Estimates, from a fitted model

For each compound: ML-estimated band gap E_g [eV]; ML-estimated thermal conductivity k [W/(m K)]
Cd4 Cs1 Nd5 Se12 1.96, 0.73
CsSn0.9Ge0.1Br3 1.81, 0.47
Hf0.92Zr0.08S3 2.08, 4.2
As2 Cs2 Ge1 La6 Se15 1.69, 0.49
Rb0.05Na0.95LiZnS2 3.42, 2.0
B0.4Mn1.6Mo3O8 1.56, 4.9
La3 P11 0.67, 2.8
Br1 Cr1 Te1 1.00, 2.8
Tl1.8Yb0.2O3 2.28, 2.5
Co1 Ga2 S4 1.91, 4.8
Ag2 As1 Mg2 P1 0.66, 1.3
CsBi0.03As0.97F6 6.57, 1.5
K4SiSe4 2.86, 0.8
V0.67Se1.7S0.3 0.59, 1.5
Sb0.7Zr0.3O2 3.40, 4.8
ErV0.9P0.1O4 3.69, 6.4
Al1 Cu1 S4 Zn2 3.21, 4.3
Bi1 Nb2 O8 Sm1 3.44, 1.4
CdH8C2O2Br2N4 4.49, 1.0
Ag1 S7 Si1 Y3 (P63) 2.68, 1.1
AlHS0.4O1.6 5.59, 4.0
Al2.7Ga0.3Ti0.001N3 (P63mc) 5.67, 27
As4 Os1 0.29, 8
Mg0.16Mn0.84SiN2 3.75, 10
Cu0.4455Rb0.0045Ag0.5InTe2 0.90, 1.6
KAg2TeS6 2.04, 0.53
Al0.77In1.23HgSe4 (I-4) 1.84, 0.9
Nd1 O1 Pb1 Te1 1.25, 1.5
Ba3Er2(PSe4)4 2.17, 0.73
Cl3 N1 Pr4 Se3 2.70, 1.1
YH0.2Te0.75S0.65 1.44, 1.5
P8Hg7Ag2Cl6 1.67, 0.72